Rough figures, taken from calculations and perturbed at random

Task: estimate the approximate HSE06 result for a N–Nb defect pair (N(i)–Nb(Hf)) in monoclinic HfO2 (space group P21/c) (remark: Nb_Hf–N_i can rearrange into a lower defect).
Answer: (+2/0) transition level above the valence band 2.44 eV